ML estimates.

formula  symmetry  method  bulk modulus [GPa]
Hf2Mn3BN2  R-3m  ML-PBEsol  252